Q: What does ML-r²SCAN give for Ca$_3$Ti$_{12}$InHg$_3$ (P$\bar{1}$)?
A: The electron-phonon resistivity at 300 K is 149 uOhm cm.

Q: What does ML-r²SCAN give for NbCoN2 (P4/mmm)?
A: The electron-phonon resistivity at 300 K is 30 uOhm cm.